Estimates, from a fitted model

Columns: ML-estimated electron effective mass [m₀]; ML-estimated atomic volume [Å³/atom]; ML-estimated thermal conductivity k [W/(m K)]; ML-estimated linear thermal expansion coefficient [×10⁻⁶ K⁻¹]; ML-estimated band gap [electronvolts]
Fe2HgSe4 [Fd-3m, No. 227]: 1.1 22.6 1.8 12.6 0.48
AlGaSb2: 0.10 28.6 18 5.6 1.20
Al0.76Ga0.24N [P6_3mc, No. 186]: 0.32 10.68 34 4.0 5.23
MgSnP2: 0.17 24.7 7.8 4.6 1.92
Ta3Br8: 4.0 26.7 1.4 22.0 0.72
CuF: 0.68 13.38 2.3 10.0 2.63
Rb3Mg2Ge2As5: 0.54 28.9 1.4 19.0 1.23
BaNa2Se2: 0.38 29.4 2.6 23.4 3.17
AlZn2Ga4PS12: 0.51 21.2 1.7 9.6 3.25
Mg3CeAs3: 2.7 23.8 2.9 12.3 0.80
AlP0.97As0.03: 0.36 20.5 39 3.5 2.42
Cd2Si: 0.15 21.9 7.4 16.2 0.51
As2GeMn: 0.42 22.3 6.8 7.7 0.85
Cs3Sc(OH)6: 0.55 14.90 0.9 24.1 5.17
NaBeP: 0.58 17.20 15 19.1 2.08